Estimated by a model fitted to DFT

surrogate HSE06 run on 4H-silicon carbide, complex formed by a gold atom occupying a silicon lattice site and a gold atom occupying a silicon lattice site finished: pairing energy (positive means attraction) for neutral pair from neutral constituents = 0.54 eV
ML-predicted HSE06 run on diamond cubic silicon, complex formed by substitutional calcium and substitutional carbon (remark: shallow levels aren't counted) finished: (0/1+) donor level above the valence band = 0.05 eV
ML-estimated HSE06 run on θ-alumina in No. 12, nitrogen hopping between interstitial positions, triply positive finished: migration barrier = 1.29 eV
ML-predicted HSE06 run on bixbyite yttrium oxide in No. 206, diffusion of yttrium-site sodium via yttrium vacancies, net charge -5 finished: migration barrier = 2.3 eV
ML-HSE06 run on HfZrO4 in Pc, Ca on Zr's site next to W on Hf's site, an ordered alloy finished: pairing energy (positive means attraction) for Ca_Zr²⁻ + W_Hf¹⁻ ⇌ (Ca_Zr–W_Hf)³⁻ = -0.16 eV
ML-predicted HSE06 run on disilicon dinitride oxide in No. 36, complex formed by a niobium atom occupying a silicon lattice site and an aluminum atom occupying a silicon lattice site (remark: shallow levels aren't counted) finished: (0/1+) donor level above the valence band = 0.2 eV
ML-estimated HSE06 run on ZB indium phosphide, complex formed by an iron atom occupying an indium lattice site and an aluminum atom occupying an indium lattice site finished: pairing energy (positive means attraction) for Al_In⁰ + Fe_In⁰ ⇌ (Al_In–Fe_In)⁰ = -0.01 eV
ML-predicted HSE06 run on HfO2 in Pca21, W on Hf's site next to interstitial Mn (remark: shallow levels aren't counted) finished: (5-/4-) transition level above the valence band = 5.61 eV
ML-estimated HSE06 run on wurtzite gallium nitride in No. 186, complex formed by a native gallium interstitial and a silver atom occupying a gallium lattice site finished: pairing energy (positive means attraction) for Ag_Ga¹⁻ + Gaᵢ³⁺ ⇌ (Ag_Ga–Gaᵢ)²⁺ = 3.06 eV
estimated HSE06 run on BN in F-43m, vacancy of N next to interstitial vanadium (V, which isn't a vacancy) finished: pairing energy (positive means attraction) for E_F at midgap = 2.55 eV
surrogate r2SCAN run on zinc-blende ZnTe in No. 216, diffusion of zinc-site manganese via zinc vacancies, triply negative finished: migration barrier = 1.24 eV
ML-estimated HSE06 run on cassiterite (tin dioxide), complex formed by a sulfur atom occupying an oxygen lattice site and a nitrogen atom occupying an oxygen lattice site finished: pairing energy (positive means attraction) for N_O⁰ + S_O²⁺ ⇌ (N_O–S_O)²⁺ = 1.19 eV
surrogate HSE06 run on m-zirconia, complex formed by a lithium atom occupying a zirconium lattice site and a carbon atom occupying an oxygen lattice site (remark: shallow levels aren't counted) finished: (5-/3-) transition level above the valence band = 4.04 eV
ML-HSE06 run on c-indium oxide, complex formed by an iron atom occupying an indium lattice site and a boron atom occupying an indium lattice site finished: pairing energy (positive means attraction) for B_In⁰ + Fe_In⁰ ⇌ (B_In–Fe_In)⁰ = 0.05 eV
ML-HSE06 run on alpha-quartz silica, complex formed by the nitrogen interstitial and an yttrium atom occupying a silicon lattice site (remark: shallow levels aren't counted) finished: (0/1+) donor level below the conduction band = 5.86 eV
estimated HSE06 run on beta-silicon nitride, complex formed by a tantalum atom occupying a silicon lattice site and a carbon atom occupying a silicon lattice site (remark: shallow levels aren't counted) finished: (2-/1-) double acceptor level above the valence band = 4.39 eV